Values estimated by a neural network (not calculations)

BaBe3O4 [P-62c] was studied in ML-HSE06 with spin-orbit coupling where it matters, over all directions, where its electron effective mass m* equals 0.58 m0.
K2Bi2Ga2O7 [P-3m1] was studied in ML-DFT (r2SCAN), where its electron effective mass m* equals 0.76 m0.
Within ML-r2SCAN+rVV10, C24H30F2N2O6 [P-1] is found to have an electron effective mass m* of 7.7 m0.
Within ML-r2SCAN+rVV10, InBrI2 [C2/m] is found to have an electron effective mass m* of 0.70 m0.
Within ML-r2SCAN+rVV10, C12H12Br4As2Pd [P-1] is found to have an electron effective mass m* of 3.5 m0.
Within ML-r2SCAN+rVV10, AgCdScI6 [P-31c] is found to have an electron effective mass m* of 1.62 m0.
Within ML-r2SCAN+rVV10, Li8BiB3P4Se16 [P-1] is found to have an electron effective mass m* of 1.03 m0.
MgInGaF6 [P312] was studied in ML-DFT (r2SCAN), where its electron effective mass m* equals 0.79 m0.
Within ML-DFT (r2SCAN), Mg3Ga2P4 [I-42m] is found to have an electron effective mass m* of 0.36 m0.
K2Sn2Ge2O7 [P-3m1] was studied in ML-DFT (r2SCAN), where its electron effective mass m* equals 0.55 m0.
Within ML-r2SCAN+U, K2FeTi2O8·2H2O [P-1] is found to have an electron effective mass m* of 7.8 m0.
Within ML-DFT (r2SCAN), VIrSn [F-43m] is found to have an electron effective mass m* of 0.43 m0.
Within ML-DFT (r2SCAN), Rb3AmF8 [I4/mmm] is found to have an electron effective mass m* of 25.1 m0.
NaZn8InTe4Se3S3 [I-42m] was studied in ML-r2SCAN+rVV10, without spin-orbit coupling, over all directions, where its electron effective mass m* equals 0.165 m0.
Na2MnI5 [Cm] was studied in ML-r2SCAN+U+rVV10, where its electron effective mass m* equals 1.59 m0.
Rb2NbO3F [I4mm] was studied in ML-r2SCAN+rVV10, where its electron effective mass m* equals 0.55 m0.